Approximate values: calculated results with some random noise added.

Q: What is the approximate DFT-HSE06 binding energy (positive if they attract) (between neutral defects) for zirconium replacing hafnium neighboring yttrium replacing hafnium (Zr(Hf)–Y(Hf)) in monoclinic hafnium(IV) oxide? A: -0.01 eV.
Here the binding energy (positive if they attract) (between neutral defects) for Be on Si's site next to vanadium (V, which isn't a vacancy) on Si's site in 4H-SiC (P63mc) is given by approximate DFT-HSE06 as 2.10 eV.
Going by approximate DFT-HSE06, the binding energy (positive if they attract) (between neutral defects) for substitutional zinc neighboring substitutional gallium (Zn(Si)–Ga(Si)) in elemental silicon-I should be about 0.8 eV.
For hydrogen in an interstitial position neighboring fluorine replacing oxygen (Hᵢ–F(O)) in rutile germanium(IV) oxide, the binding energy (positive if they attract) (between neutral defects) at the approximate DFT-HSE06 level of theory is 0.1 eV.
Approximate DFT-HSE06 | hafnium replacing indium neighboring hafnium replacing indium (Hf(In)–Hf(In)) in bixbyite diindium trioxide | binding energy (positive if they attract) (between neutral defects) | about -0.5 eV
We report the approximate DFT-HSE06 binding energy (positive if they attract) (between neutral defects) for the tellurium vacancy neighboring chlorine replacing tellurium (V(Te)–Cl(Te)) in cubic zinc telluride (remark: Cl_Te–v_Te(0) can rearrange into a lower defect; the host may rearrange around Cl_Te–v_Te(0); v_Te can rearrange into a lower defect) as about 0.89 eV.
[approximate DFT-HSE06] The binding energy (positive if they attract) (between neutral defects) for In on Ge's site next to a vacancy of Ge in diamond-cubic Ge (Fd-3m) is about 1.38 eV.
The short answer is that the approximate DFT-HSE06 binding energy (positive if they attract) (between neutral defects) for the indium vacancy neighboring nitrogen replacing oxygen (V(In)–N(O)) in InGaZnO₄ (indium gallium zinc oxide) (P2/m, #10, chemically ordered alloy) (remark: the host may rearrange around v_In(0)) is about 2.93 eV.
For a system consisting of oxygen replacing selenium neighboring chlorine replacing selenium (O(Se)–Cl(Se)) in 2H-tungsten(IV) selenide, the approximate DFT-HSE06 binding energy (positive if they attract) (between neutral defects) is about -0.41 eV.
Approximate DFT-HSE06 binding energy (positive if they attract) (between neutral defects) for zinc replacing gallium neighboring silicon replacing gallium (Zn(Ga)–Si(Ga)) in wurtzite gallium mononitride: 3.53 eV.
